{"formula": "NaGaGeSe4", "sg": "I-4, tetragonal", "xc": "ML-r2SCAN+rVV10", "electron DOS effective mass [m₀]": 1.14}
{"formula": "Cs2Te", "sg": "Pnma", "xc": "ML-r2SCAN+rVV10", "electron DOS effective mass [m₀]": 0.29}
{"formula": "Ti7Si16TeO48", "sg": "P2, monoclinic", "xc": "ML-r2SCAN", "electron DOS effective mass [m₀]": 14.3}
{"formula": "C2H10Ga2Ge4S2O12", "sg": "P-1, triclinic", "xc": "ML-r2SCAN+rVV10", "electron DOS effective mass [m₀]": 1.18}
{"formula": "SrLa2CoO5", "sg": "I4/mcm, tetragonal", "xc": "ML-r2SCAN", "electron DOS effective mass [m₀]": 1.61}
{"formula": "RbIn2TaCl8", "sg": "P-1, triclinic", "xc": "ML-r2SCAN+rVV10", "electron DOS effective mass [m₀]": 5.7}
{"formula": "Ti3Sn2O8", "sg": "P21/c, monoclinic", "xc": "ML-r2SCAN", "electron DOS effective mass [m₀]": 3.5}
{"formula": "Ni2FeTi3(AsO4)6", "sg": "R3, rhombohedral", "xc": "ML-r2SCAN+U", "electron DOS effective mass [m₀]": 10.1}
{"formula": "SrTe(PO4)2", "sg": "P-3, trigonal", "xc": "ML-r2SCAN+U", "electron DOS effective mass [m₀]": 4.1}
{"formula": "Tl3Fe2Ag3Br6Cl6", "sg": "P2/m, monoclinic", "xc": "ML-r2SCAN+U", "electron DOS effective mass [m₀]": 12.6}
{"formula": "C26H26Mg2O2Ti", "sg": "C2, monoclinic", "xc": "ML-r2SCAN+rVV10", "electron DOS effective mass [m₀]": 13.2}
{"formula": "C5H10F2P2", "sg": "C2/c, monoclinic", "xc": "ML-r2SCAN+rVV10", "electron DOS effective mass [m₀]": 3.7}